Neural-network predictions (not simulated directly)

Calculations on Cu3GeO5 (C2) with ML-r2SCAN yield a maximum local magnetic moment of 0.64 μ_B.
With ML-r2SCAN, we obtain for eta-carbide Mo<sub>4</sub>Ni<sub>2</sub>C a maximum local magnetic moment of 0.233 μ_B.
With ML-r2SCAN+U, we obtain for K2ZnV2O7 (C2/c) a maximum local magnetic moment of 0.88 μ_B.
With ML-r2SCAN, we obtain for MoSF<sub>3</sub> (P2<sub>1</sub>/c, No. 14) a maximum local magnetic moment of 1.37 μ_B.